Machine-learning estimates, not calculations

Task: estimate the estimated r2SCAN+rVV10 result for Cmcm NiB(111) on R-3m Y2C(10-14).
Answer: separation work 3.33 J m-2

Task: estimate the estimated r2SCAN+rVV10 result for P4/mmm FePt(101) on Pmmn RuB2(001).
Answer: separation work 3.23 J m-2